Compound & Symmetry & Theory & Remark & Result \\
\hline
film of MoN(10-10) [P6$_3$mc] on In$_2$Si$_2$O$_7$(110) [C2/m], lattice match 2 & - & ML-r2SCAN+rVV10 & this method failed a lab check & work of separation (WoS) 1.98 J m⁻² \\
Ni3CuO & Pm-3m & ML-OFR2 & - & enthalpy of formation -0.29 eV/atom \\